A fitted model's guesses for real and hypothetical materials (not calculations).

| Formula | Functional | Remark | Modulus of elasticity in tension [GPa] |
|---|---|---|---|
| a-B₉C₇₆N₁₅ (ρ = 2.652 g/cm³) | ML-r2SCAN+rVV10 | a learned potential made the glass | 394 |
| a-B₂₄C₃₈Mg₃₆N₂ (ρ = 1.994 g/cm³) | ML-r2SCAN+rVV10 | a learned potential made the glass | 117 |
| amorphous Fe61Ta26W13 | ML-r²SCAN | a learned potential made the glass; the modulus is about 15% above a fully relaxed glass's | 159 |
| amorphous Zn62Si38 oxide | ML-r2SCAN+rVV10 | a learned potential made the glass | 79 |
| a-As₂₆S₅₄Sb₂₀ | ML-r2SCAN+rVV10 | a learned potential made the glass | 17.7 |
| a-Al₆₃H₂₀O₅W₁₂ (ρ = 1.809 g/cm³) | ML-r2SCAN+rVV10 | a learned potential made the glass | 87 |
| Al₁₁B₂₀Ni₃₀Ta₃₉ metallic glass | ML-r²SCAN | a learned potential made the glass; the modulus is about 15% above a fully relaxed glass's | 179 |
| B₂₀Fe₇₂Sr₈ metallic glass | ML-r²SCAN | a learned potential made the glass; the modulus is about 15% above a fully relaxed glass's | 116 |
| a-Mg₀.₅₅Si₀.₂₅La₀.₂O₁.₃₅ | ML-r2SCAN+rVV10 | a learned potential made the glass | 100 |
| Co₆₇Fe₆La₇Nb₂₀ metallic glass | ML-r²SCAN | a learned potential made the glass; the modulus is about 15% above a fully relaxed glass's | 119 |
| a-Ga₁₀Si₃₈Te₅₂ | ML-r2SCAN+rVV10 | a learned potential made the glass | 27.8 |
| a-Sn₀.₆₆Ti₀.₃₄O₂ | ML-r2SCAN+rVV10 | a learned potential made the glass | 126 |